# Properties predicted by machine learning

| compound | method | remark | density [g/cm^3] |
|---|---|---|---|
| amorphous Sn16.2Hf11.1In6.2Ga1O65.5 | ML-r2SCAN+rVV10 | a learned potential made the glass | 7.5 |
| amorphous Si25.2Zr6.7B1.7O66.4 | ML-r2SCAN+rVV10 | a learned potential made the glass | 2.7 |
| CoGaBC glass (atomic ratio Co:Ga:B:C = 53:14:23:10) | ML-DFT-r2SCAN | a learned potential made the glass | 7.7 |
| amorphous Sb13As7S46Se34 | ML-r2SCAN+rVV10 | a learned potential made the glass | 3.6 |
| amorphous B13.9Si14.3Zr4.3Ti3.2O64.3 | ML-r2SCAN+rVV10 | a learned potential made the glass | 2.6 |
| amorphous Zn29.9In11.8Sn3.6O54.8 | ML-r2SCAN+rVV10 | a learned potential made the glass | 6.1 |
| amorphous AlGeSe (atomic ratio Al:Ge:Se = 16:64:20) | ML-r2SCAN+rVV10 | a learned potential made the glass | 4.7 |
| amorphous Al15.8Zr11.2Hf9O64 | ML-r2SCAN+rVV10 | a learned potential made the glass | 5.8 |